formula  theory  remark  energy of formation [eV/atom]
a-Ge4Sb40Si19Te37  ML-r2SCAN+rVV10  a learned potential made the glass  0.08
a-Si0.85Na0.15O1.775  ML-r2SCAN+rVV10  a learned potential made the glass  -2.92
amorphous Ti61Pb32Bi7 oxide  ML-r2SCAN+rVV10  a learned potential made the glass  -2.71
amorphous Pb45Pd35Si20 oxide  ML-r2SCAN+rVV10  a learned potential made the glass  -1.58
a-Nb6Se25Te69  ML-r2SCAN+rVV10  a learned potential made the glass  0.03
a-Al0.5Lu0.39Hf0.11O1.555  ML-r2SCAN+rVV10  a learned potential made the glass  -3.51
a-Si0.67Al0.33OxNy (N/(N+O) = 0.15)  ML-r2SCAN+rVV10  a learned potential made the glass  -2.68
a-Si0.81Ge0.14Al0.05O1.975  ML-r2SCAN+rVV10  a learned potential made the glass  -2.79
a-Zn0.58Ge0.24La0.18O1.33  ML-r2SCAN+rVV10  a learned potential made the glass  -2.07
amorphous Si59Zr23Na18 oxide  ML-r2SCAN+rVV10  a learned potential made the glass  -3.06
a-H17N4P16Sr63 (mass density 2.048 g cm⁻³)  ML-r2SCAN+rVV10  a learned potential made the glass  -0.71
a-Ge27Sn22Te51  ML-r2SCAN+rVV10  a learned potential made the glass  -0.03
a-Cu15P46W39  ML-DFT-r2SCAN  a learned potential made the glass  -0.01
a-Ba0.5Ta0.5O1.75  ML-r2SCAN+rVV10  a learned potential made the glass  -3.22
a-Sc0.8Zn0.2O1.4  ML-r2SCAN+rVV10  a learned potential made the glass  -3.39
a-B0.64W0.2Te0.11Y0.05O1.855  ML-r2SCAN+rVV10  a learned potential made the glass  -2.34
a-B0.54Ti0.28Al0.18O1.64  ML-r2SCAN+rVV10  a learned potential made the glass  -2.85
a-As26Si8Sn9Te57  ML-r2SCAN+rVV10  a learned potential made the glass  0.04
amorphous 89.5SiO2·7.7Y2O3·2.8La2O3  ML-r2SCAN+rVV10  a learned potential made the glass  -3.12
amorphous Zn48Zr26Mg20Ag6 oxide  ML-r2SCAN+rVV10  a learned potential made the glass  -2.47
a-C79Cu9H8N4 (mass density 2.111 g cm⁻³)  ML-r2SCAN+rVV10  a learned potential made the glass  0.43
a-S20Se67Sn13  ML-r2SCAN+rVV10  a learned potential made the glass  -0.04
a-Ge0.51Si0.49O2  ML-r2SCAN+rVV10  a learned potential made the glass  -2.33
a-Si0.58Ti0.22B0.2O1.9  ML-r2SCAN+rVV10  a learned potential made the glass  -2.94
a-Si-H (50 at.% H, balance Si, mass density 2.255 g cm⁻³)  ML-r2SCAN+rVV10  a learned potential made the glass  0.24
amorphous As35Ge26Ag39  ML-r2SCAN+rVV10  a learned potential made the glass  0.18
a-Si0.39Al0.33Y0.19Ti0.09O1.74  ML-r2SCAN+rVV10  a learned potential made the glass  -3.25
a-Ta0.76Te0.24O2.38  ML-r2SCAN+rVV10  a learned potential made the glass  -2.60
amorphous Sn23Te40S37  ML-r2SCAN+rVV10  a learned potential made the glass  -0.12
amorphous Fe65B25N10 at 2.720 g/cm³  ML-r2SCAN+rVV10  a learned potential made the glass  0.20
a-B58C10Ga8H24 (mass density 2.796 g cm⁻³)  ML-r2SCAN+rVV10  a learned potential made the glass  0.29
a-Si0.7La0.2B0.1OxNy (N/(N+O) = 0.38)  ML-r2SCAN+rVV10  a learned potential made the glass  -2.33